Machine-learning estimates (not calculations).

Calculations on Rb2H2Te in C2/c, #15 (calculated at 300 K) with ML-r²SCAN yield a heat-capacity-weighted anharmonic phonon linewidth as a percentage of frequency of 6.4.
With ML-r2SCAN shifted to the HSE06 gap, we obtain for AgScSe2 in R-3m, #166 a zero-frequency electronic birefringence Δn(0) of 0.09.
With ML-HSE06, we obtain for Cd2RhIrP2O2 in P-4m2 a bandgap calculated with spin–orbit coupling (SOC) of 0.0 eV.
Calculations on a N-on-Cd substitution (NCd) in ordered Cd0.5Zn0.5Te in Cm, #8 (optimal growth conditions for forming the defect) with ML-r2SCAN+rVV10 with HSE06 band edges (remark: further charges may be stable) yield a formation energy in the 0 charge state with the Fermi level at the valence band maximum of 3.5 eV.
With ML-r²SCAN, we obtain for La2MgGa3 in P-3m1 a vF,rms of 4.4 ×10⁵ m/s.
Calculations on Rb6PdH2 in I4/mmm, #139 with ML-r2SCAN+rVV10 yield a resistivity scaling figure of merit ρλ for the best axis of 44 ×10⁻¹⁶ Ω m².
Calculations on Y11CuW12O48 in P1, #1 with ML-r2SCAN+U yield a ΔE to next VB (same spin) of 0.07 eV.
Calculations on BaSiAg2PbS7 in C2/c, #15 (calculated at 300 K) with ML-r2SCAN+rVV10 yield a frequency at 50% cumulative lattice thermal conductivity of 24 1/cm.
Calculations on Ni3AuS3 in C2/m with ML-r²SCAN yield a mean interband ε″ (800–2500 nm) of 27.
Calculations on SrBa2CuF8 in P-1, #2 with ML-r2SCAN shifted to the HSE06 gap yield a 589 nm absorption coefficient due to k-conserving transitions of 0 per μm.
Calculations on KAc3GeTe3 in R3m, #160 with ML-r2SCAN+SOC yield a linear-in-k valence-band spin-splitting parameter of 0.199 eV Å.
With ML-r²SCAN, we obtain for ordered LaAl3.5Ga1.5AgPd in P4/mmm, #123 an imaginary dielectric function ε2 (interband only) at 1 eV of 31.